Values estimated by a neural network (not calculations)

Br₃CdK in #62 by ML-r2SCAN+rVV10 and r2SCAN => summed IR intensity ΣI_IR 427 km/mol
Ca₄N₂S in #227 by ML-r2SCAN+rVV10 => specific heat at constant volume at 298 K 0.689 J/(g K)